Surrogate-model predictions

At the ML-predicted r²SCAN+rVV10 level, the TiW(100) [Fd-3m] [bcc (100)]/ZnAl2S4(100) [Fd-3m] interface (remark: this method failed a lab check: work of separation) shows a work of separation (WoS) of 2.84 J m-2.
At the ML-predicted r²SCAN+rVV10 level, the Ti2O3(01-12) [R-3c]/Sr3V2O8(01-12) [R-3m] interface (remark: this method failed a lab check: work of separation) shows a work of separation (WoS) of 1.06 J m-2.
According to ML-predicted r²SCAN+rVV10, Fm-3m HfN(100) on I-42d CuInSe2(110) (remark: this method failed a lab check: work of separation) has a work of separation (WoS) of 1.44 J m-2.
At the ML-predicted r²SCAN+rVV10 level, Im-3m Fe(100) on P63/mmc LaSeF(10-10) (remark: this method failed a lab check: work of separation) shows a work of separation (WoS) of 0.44 J m-2.
At the ML-predicted r²SCAN+rVV10 level, P-62m TaN(11-20) on Fm-3m Co(100) shows a work of separation (WoS) of 3.06 J m-2.
According to ML-predicted r²SCAN+rVV10, Mg(0001) bonded to TaN-terminated TaN(11−21) (ε-TaN type) (remark: this method has passed no lab check, and failed one on pairs that react) has an interfacial cleavage energy of 2.35 J m-2.
At the ML-predicted r²SCAN+rVV10 level, the MgH2(110) [P42/mnm]/K2O(111) [Fm-3m] interface shows a work of separation (WoS) of 0.31 J m-2.
According to ML-predicted r²SCAN+rVV10, the Ca(100) [Fm-3m]/Al(111) [Fm-3m] interface has a work of separation (WoS) of 1.46 J m-2.
According to ML-predicted r²SCAN+rVV10, P-4m2 InGaP2(001) [zincblende (100)] on C2/c Ba2ZnO3(001) has a work of separation (WoS) of 1.03 J m-2.
According to ML-predicted r²SCAN+rVV10, I4/mmm Y2BiO2(103) on Fm-3m TaN(100) has a work of separation (WoS) of 1.62 J m-2.
At the ML-predicted r²SCAN+rVV10 level, I4/mmm TiAl3(001) on Fm-3m Rb2O(100) (remark: this method failed a lab check: work of separation) shows a work of separation (WoS) of 0.47 J m-2.
At the ML-predicted r²SCAN+rVV10 level, Al(111) on TaN-ended Ta2N(−12−11) (ε-Fe2N structure) (remark: this method has passed no lab check, and failed one on pairs that react) shows an interfacial cleavage energy of 3.03 J m-2.